Estimates, from a fitted model

ML-estimated band gap [electronvolts]:
Al0.95In0.05As 2.2
Bi2Ag2Al2Se3Cl8 2.0
Ga0.92Al0.08As 1.5
GaCa3P3 1.4
TaLaBa2O6 (Fm-3m) 4.5
Sr0.95Mg0.05Al2Se4 4.1
GeSi0.1C0.9 2.3
BiSrS2Cl 1.4
TiRb2SeO6 3.4
La2.9Ca0.1OsO7 (Cmcm) 1.3
BiScTeO6 3.3
BiCrEuTe2F4 1.0
Tl4Sr6Si5Se12S6 2.6
Bi2K3Cl9 (P-3m1) 3.1
Zn0.97Ca0.03CdC4S4N4 4.0
Ca4H5IBr2 3.9
Ag4Si0.98Sn0.02Se4 1.7
PdHg2Br6 2.1
V2P2Pb0.99Ba0.01O14 2.3
ordered Te0.5S0.5Pb 0.34
Tl2LaAs2S7 2.0
In2Be3P4 1.3
SnBaEuS4 2.1
La2Bi2Ti2.4Sn0.6O12 3.4
ZnHo2S4 2.8
Fe5K3O9 2.0
AgGaSe1.9S0.1 1.8
CuTi1.54Co0.46S4 (Fd-3m) 0.29
SnTe0.98Se0.02 (Fm-3m) 0.22
Sn0.36Ge0.64Se 1.0
Ce0.94Zr0.06O2 (Fm-3m) 3.2
In2Li2SiTe6 1.6